## SiGe (84.375% Ge)–SiGe (15.625% Ge) heterointerface, strained to Si0.9375Sn0.0625 (001)
ML-HSE06 with spin–orbit coupling results
remark: this method failed a lab check
electron barrier from the first layer into the second: -0.4 eV

## Nb4ScN5 in Immm, (103) facet
ML-r2SCAN meta-GGA results
work function: 2.8 eV

## NbV6Mo2 in C2/m, (20-1) surface
ML-BEEF-vdW, on RPBE's structures results
adsorption energy of H by BEEF-vdW: -0.9 eV

## GaInTeO6 in P-31c
ML-r²SCAN+rVV10 results
mean linear thermal expansion at 300 K: 6 ppm/K

## PdCo in R-3m, (0001) facet
ML-r2SCAN meta-GGA results
work function: 4.8 eV

## SiOSe in P2_12_12_1, (010) facet
ML-r²SCAN+D4 results
surface energy: 1.0 J/m²

## Al0.73Sr0.17Zn0.1O1.365 glass
ML-r²SCAN with HSE06's shift results
remark: a learned potential made the glass; this method failed a lab check
estimated Tauc gap: 4.8 eV

## AlY4Si2S in P6_3/mmc, (11-20) facet
ML-DFT (PBEsol) results
work function: 3.3 eV

## YIrF7 in P21/c
ML-HSE06 hybrid DFT results
electronic permittivity: 2.5

## cubic Nb3Sn(110)/tetragonal ZrO2(100), fit 2
ML-r²SCAN+rVV10 with HSE06 band edges results
remark: this method failed a lab check
electron barrier: 1.2 eV

## hexagonal BN(0001)/enargite Cu3AsS4(010) junction
ML-r²SCAN+rVV10 with HSE06 band edges results
valence offset (film less substrate): -1.1 eV

## ZnNb6Mg2Se3O25 in P4mm, N substituting for O (N(O)), in the growth limit that most favours this defect
ML-r²SCAN with HSE06 band edges results
remark: further charges may be stable
formation energy with Fermi level in mid gap: 4.0 eV

## Ga2Ag2TeS3 in C2
ML-HSE06 with spin-orbit coupling where it matters, averaged at 300 K, over all directions results
mean hole mass in HSE06: 0.8 mₑ

## ZnSe0.3125Te0.6875/ZnSe0.1875Te0.8125 on InP(001)
ML-HSE06 with spin–orbit coupling results
remark: this method failed a lab check
hole barrier from the first layer into the second: -0.1 eV

## Sr2VO9P2 in Cc
ML-r²SCAN+U results
hole mass: 8 m_e

## Ag2BaAl3 in Imm2
ML-r²SCAN+rVV10 results
shear modulus: 31 GPa